Surrogate-model predictions

ML-predicted r2SCAN meta-GGA predicts that Zr migration by the vacancy mechanism in Si in Fd-3m (diamond-cubic, on Si's site, paired with a vacancy of Si, charge -1) has a migration barrier of 2.21 eV.
surrogate HSE06 hybrid DFT gives the Al_Si–S_N center in beta-silicon nitride a binding energy (positive if they attract) (Al_Si(0) + S_N(+1) → Al_Si–S_N(+1)) of 0.43 eV.